Estimated by a model fitted to DFT

surrogate HSE06 gives a complex of Hf at a La site and interstitial Be in A-La2O3 (remark: shallow levels aren't counted) a thermodynamic charge transition level (+3/+1) from the valence band of 3.91 eV.
estimated HSE06 predicts that substitutional B on the Si site in the first coordination shell of substitutional N on the Si site in 3C-SiC (remark: shallow levels aren't counted) has a thermodynamic +1/0 level above the valence band of 0.16 eV.
ML-HSE06 predicts that a nearest-neighbor pair of a S_O substitution and C substituting for O in rhombohedral LaAlO3 [R-3c] (remark: shallow levels aren't counted) has a transition level for +6/+4 relative to the VBM of 2.03 eV.
ML-estimated HSE06 gives S replacing a P atom next to Ta at a Ga site in zinc-blende GaP (remark: shallow levels aren't counted) a thermodynamic +2/+1 level above the valence band of 0.61 eV.